orthorhombic Ca₁₆Ho₈Al₇Si₁₆P [Pmmm]; ML-r²SCAN; plasmonic quality −ε1/ε2 at 633 nm: 0.00
monoclinic ordered Ba₀.₅Sr₀.₅AgF₃ [P2₁/c]; ML-r²SCAN shifted to the HSE06 gap; Abbe number: 55.6